Approximate values from a learned model for real and hypothetical materials (not first-principles results):

Xe(110) [Fm3̄m]/SrV₂O₆(001) [Pnma] heterointerface by ML-r2SCAN+rVV10 with HSE06 band edges -> hole barrier from Xe into SrV₂O₆ 0.16 eV
K₂TlAs₃F₁₈ in Amm2, No. 38 by ML-r2SCAN meta-GGA -> static dielectric constant 6.23
DyAsTe in Pnma, No. 62 by ML-r2SCAN meta-GGA -> hole eff. mass 0.37 m₀
Ag2ZnGeTe2S2 in C2, (100) surface by ML-r2SCAN+rVV10 -> ionisation energy 5.05 eV
CaSnO3 in Pnma, interstitial H by ML-r2SCAN with HSE06 band edges (remark: further charges may be stable) -> (+/0) donor level above the valence band 4.15 eV
Hf₈Al₃Co₄Pd₉ in P6₃/mmc, No. 194 by ML-r2SCAN meta-GGA -> E_form -0.67 eV per atom
SiAsTe₃ in R3̄, No. 148, nitrogen substitutional on tellurium (NTe), optimal growth conditions for forming the defect by ML-r2SCAN+rVV10 with HSE06 band edges (remark: further charges may be stable) -> midgap formation energy 2.87 eV
Ce2TeS3 in P21/c by ML-r2SCAN meta-GGA -> me* 17.0 m₀
(001) ZnCoTe₂ surface in P4₂/mmc, No. 131 by ML-r2SCAN meta-GGA -> ionisation energy 5.18 eV
K(100) [Im3̄m] on a LuPO₄(110) [I4₁/amd] substrate by ML-r2SCAN+rVV10 with HSE06 band edges (remark: this method failed a lab check) -> barrier height ΦBn 1.65 eV
LiC(011) [Immm]/AuBr(001) [P4₂/ncm] heterointerface by ML-r2SCAN+rVV10 with HSE06 band edges -> hole barrier from LiC into AuBr -0.64 eV
CaO in P63/mmc, (20-21) surface by ML-r2SCAN+U -> surface energy 1.18 J/m²
interface between Ag(001) and MgF₂(110) by ML-r2SCAN+rVV10 (remark: this method failed a lab check) -> interfacial work of separation 0.52 J/m²
bilayer TiAg2O4 by ML-r2SCAN+rVV10 (remark: this method failed a lab check) -> work of adhesion 0.430 J/m²
C₁₀H₈N₂O₂S₂Sn in P1̄, No. 2 by ML-r2SCAN meta-GGA -> high-frequency dielectric constant ε∞ 3.45
a-SiO₂/a-HfO₂ heterostructure with a ternary oxide interlayer of 75 cation% Ac and 25 cation% Te by ML-r2SCAN meta-GGA (remark: a learned potential made the glass; this method failed a lab check; the HfO2 is largely crystalline) -> threshold-voltage change (ΔVTH) -0.653 V